| formula | symmetry | case | method | remark | midgap formation energy [eV] |
|---|---|---|---|---|---|
| Ca<sub>2</sub>Si<sub>3</sub>O<sub>8</sub> | P2<sub>1</sub>/c, monoclinic | Li in an interstitial position, growth conditions most conducive to defect formation | ML-r2SCAN with HSE06 band edges | further charges may be stable | -0.29 |